Machine-learning estimates, not calculations

Q: What does surrogate hybrid DFT (HSE06) give for a vacancy on the Si sublattice paired with a Nb-on-Si substitution in zincblende Si0.5Ge0.5 (an ordered alloy) (remark: shallow levels aren't counted)?
A: The (-/2-) defect level above the top of the valence band is 0.82 eV.

Q: What does ML-predicted hybrid DFT (HSE06) give for a N-on-O substitution paired with a Ga-on-O substitution in corundum (Al2O3) (remark: shallow levels aren't counted)?
A: The (-/2-) defect level above the top of the valence band is 5.03 eV.